Rough figures, taken from calculations and perturbed at random

| Crystal | Space group | System | Theory | Remark | Result |
|---|---|---|---|---|---|
| 4H-SiC | P63mc | single As atom replacing Si as a nearest neighbour of the O interstitial | approximate HSE06 | - | binding energy (positive if they attract) (between neutral defects) 0 eV |
| antiferrodistortive SrTiO3 | - | nearest-neighbor pair of Sc substituting for Ti and substitutional La on the Sr sublattice | approximate HSE06 | sensitive to the host's soft mode; the perfect host can distort, which the reference lacks | association energy for La_Sr(+1) + Sc_Ti(-1) → La_Sr–Sc_Ti(0) -0.28 eV |